Q: What does ML-r2SCAN+rVV10 with HSE06 band edges give for monolayer ZrSe2 on TaSe2 (remark: this method failed a lab check)?
A: The electron barrier is 0.6 eV.

Task: estimate the ML-DFT-r2SCAN result for amorphous Sn42As33Zn18W7 oxide (remark: a learned potential made the glass).
Answer: static dielectric constant 12

Q: What does ML-r2SCAN+U+rVV10 give for Fe2TcNi2I12Br2 (P1)?
A: The mean electron mass is 8 m_e.

Q: What does ML-r2SCAN+rVV10 give for MnTlF6 (P-1, #2)?
A: The energy of formation is -2.4 eV/atom.

Q: What does ML-r2SCAN with HSE06 band edges give for Zr2Pd on InAs(110) (remark: this method failed a lab check)?
A: The electron barrier is -0.5 eV.

Task: estimate the ML-DFT-r2SCAN result for the HfCo24PPt5Au(121) surface (Pnma, #62).
Answer: surface energy 2.1 J/m2

Task: estimate the ML model of a dielectric-dependent hybrid + spin-orbit coupling result for β-Al0.25In0.5Ga1.25O3/β-AlGa0.5In0.5O3, coherently strained to (010)-oriented β-Ga2O3 (remark: this method failed a lab check).
Answer: hole barrier from the first layer into the second 0.2 eV

Task: estimate the ML-DFT-r2SCAN result for ZrMo2 on AlSb(110).
Answer: interface energy 0.5 J/m²

Q: What does ML-r2SCAN+rVV10 give for the Sn4SO3(102) surface (Pnma, #62)?
A: The ionization energy is 4.9 eV.

Q: What does ML-PBEsol+U give for Zn2MnSi2O7 (P-421m) (remark: without LO-TO splitting)?
A: The top optical phonon is 1017 cm-1.

Task: estimate the ML-r2SCAN+rVV10, from the Fermi surface result for Zn2In2NiSb2Te3 (R3m).
Answer: mean plasma frequency 1.7 eV

Task: estimate the ML-DFT-r2SCAN result for the dilute limit of Hf doping in A15 Mo.
Answer: heat of solution from its element -0.1 eV

Task: estimate the ML-DFT-r2SCAN result for CaYCo2C2 (P-4m2).
Answer: plasma frequency 2.4 eV

Task: estimate the ML-r2SCAN+rVV10 result for Sn4AlCsS10 (P-1, #2).
Answer: shear modulus 16 GPa

Q: What does ML-r2SCAN and r2SCAN+rVV10 give for B3AsSe2 (P-3m1)?
A: The electronic permittivity is 7.5.

Q: What does ML-r2SCAN with HSE06 band edges give for a Se-for-Si substitution in SnZn2SiP4 (I-4, #82) (remark: further charges may be stable)?
A: The transition level above valence band (+1/0) is 0.9 eV.